Output of a DFT surrogate for known or invented materials (not simulated directly):

compound; space group; method; result
Li7Pu3Cr2Cl23; P2/c; ML-r²SCAN+U+rVV10; E(next same-spin CB) − E(lowest CB) 0.03 eV
O₃Se₃Zr₂; No. 6; ML-HSE06+D3; predicted band gap with SOC 0.93 eV
Co₃O₈Os; No. 71; ML-r2SCAN meta-GGA; Young's modulus 330 GPa
Cr₈Ni₇PtRh₁₆; No. 123; ML-r2SCAN meta-GGA; elastic stiffness constant C13 161 GPa